Estimates, from a fitted model

For each compound: ML-estimated Debye temperature [kelvins]; ML-estimated atomic volume Ω [Å³]; ML-estimated bulk modulus [GPa]; ML-estimated heat of formation [eV/atom]
Na₄C₅O₁₂ 400 11.7 32.8 -1.8
Eu₀.₀₁Sr₀.₉₉Zn₂P₂ [P3̄m1] 360 21 67 -0.8
YRuSi₃ 406 16.7 128 -0.69
Hf₂Ni₀.₄Fe₀.₆ 210 18.2 120 -0.28
NbCuSeO 278 14.8 115 -1.3
Ta₇BO₁₉ 374 12.4 192 -3.0
GdCu7.7Ga4.3 326 14.1 117 -0.27
BaCd₁₃ 199 23 46.4 -0.12
ZrSiRh 399 15.9 181 -1.1
Zr₂Fe₀.₈Ni₀.₂ 249 18.9 105 -0.22
Mg13Ni3 374 19.6 51 -0.07
CrGaCu2Te4 201 26 46.7 -0.30
NbNiPt 345 14.5 228 -0.45
Dy(Sb₃Pd)₄ 213 24 84 -0.42
Dy₃Mn₃Sn₂Si [P6̄2m] 277 21 79 -0.58
K₂GaSb₂ 169 36 19.2 -0.45